# A fitted model's guesses

According to ML-r²SCAN, Ti2ZrPd3 in P4/mmm has a formation energy of -0.5 eV/atom.
According to ML-r²SCAN, K3AuGe4 in Pmmn has a formation energy of -0.3 eV/atom.
According to ML-r²SCAN, Ta4Mn3Ru in Pmmm has a formation energy of -0.2 eV/atom.
At the ML-r2SCAN+rVV10 level, Sc5AlTe9Pd3 in P-3m1 shows a formation energy of -1.1 eV/atom.
According to ML-LDA, SrSeO4 in Pnma has a formation energy of -1.9 eV/atom.
According to ML-r²SCAN, MnLi2Ge4 in C2/m has a formation energy of -0.1 eV/atom.
According to ML-r²SCAN, Yb4MgPd in F-43m has a formation energy of -0.4 eV/atom.
According to ML-r2SCAN+rVV10, K2Se3 in Cmc2_1 has a formation energy of -0.9 eV/atom.
According to ML-r²SCAN, Pd3W2Zn3 in P-62m has a formation energy of -0.1 eV/atom.
At the ML-r²SCAN level, SrPd5PbAu3 in R3m shows a formation energy of -0.4 eV/atom.
At the ML-r2SCAN+rVV10 level, C10H8N2O in P-1 shows a formation energy of -0.1 eV/atom.
At the ML-r²SCAN level, Ca8Au3 in R-3 shows a formation energy of -0.5 eV/atom.